Estimates for ideal, clean interfaces

Pm3̄m VRh₃(100)/Fm3̄m Ir(110) stack by surrogate r2SCAN+rVV10 => work of interfacial separation 6.26 J m⁻²
Os(0001)/KCl(001) interface by surrogate r2SCAN+rVV10 (remark: this method failed a lab check: a work of adhesion's change between two substrates) => work of separation (WoS) 0.43 J m⁻²
P4̄2₁c Pd₄S(001)/P4₂/n Nb₃Si(100) stack by surrogate r2SCAN+rVV10 => work of interfacial separation 4.76 J m⁻²
I4₁/amd Zr₉S₂(001)/Pm3̄n V₃Si(100) stack by surrogate r2SCAN+rVV10 => work of interfacial separation 3.96 J m⁻²
Ca(001) on CoSi2(110) (fluorite structure) by surrogate r2SCAN+rVV10 (remark: this method has passed no lab check, and failed one on pairs that react) => work of separation (WoS) 2.31 J m⁻²
I4/mcm Ta₅Ge₃(101)/Fm3̄m Cu(110) stack by surrogate r2SCAN+rVV10 => work of interfacial separation 3.23 J m⁻²
C222₁ Y₃TaO₇(100)/Fd3̄m Ca₂Nb₂O₇(110) stack by surrogate r2SCAN+rVV10 => work of interfacial separation 2.47 J m⁻²
Fm-3m Ag(100) on Pm-3m ZrRu(110) by surrogate r2SCAN+rVV10 => work of interfacial separation 2.79 J m⁻²
Cmcm KCuO₂(110)/P6₃/mmc YCuO₂(112̄0) stack by surrogate r2SCAN+rVV10 => work of interfacial separation 1.13 J m⁻²
P6₃/mmc Ru(101̄1)/Pm3̄m YbHg(111) stack by surrogate r2SCAN+rVV10 => work of interfacial separation 2.86 J m⁻²
Fm-3m Li2Te(110) on Pn-3m SiC2N4(100) by surrogate r2SCAN+rVV10 => work of interfacial separation 0.94 J m⁻²
P2₁3 CoSi(111)/P6₃/mmc NbSe₂(0001) stack by surrogate r2SCAN+rVV10 => work of interfacial separation 2.33 J m⁻²